Neural-network predictions (not first-principles results)

| Compound | Symmetry | Method | Estimated minimum vertical gap between the valence and conduction bands [eV] |
|---|---|---|---|
| As3PTe6 | Cm | ML-HSE | 0.70 |